Estimates, from a fitted model

Each compound, then its ML-estimated bandgap [eV]
Cu₈S₆Sn, 1.24
Ta2GeTe4, 0.13
RbGeAuS₃, 2.48
KSn₀.₉Ge₀.₁AsS₅, 2.16
Dy₂Zn₂GeO₇ (P4̄2₁m, no. 113), 4.51
MgCu₂Ag₂GeS₅, 2.09
Sr0.97LiZn0.03PSe4, 2.60
Cs₂SnI₄.₉₈Cl₁.₀₂, 1.49
Ca₂Nb₃AgO₁₀ (Pna2₁, no. 33), 3.27
Sn₀.₂Hf₀.₈WO₄, 2.20
Sr₂SmInTe₅ (Cmc2₁, no. 36), 1.41
Ba₂SiSe₂Te₂, 2.13
Mn₅TlSe₈, 1.01
Dy₂Ba₃P₄O₁₆, 6.92
Y₁.₇₂Ti₀.₂₈O₂.₂₈C₀.₆₆, 1.69
Lu₀.₀₅Gd₁.₉₅Ge₂O₇, 5.27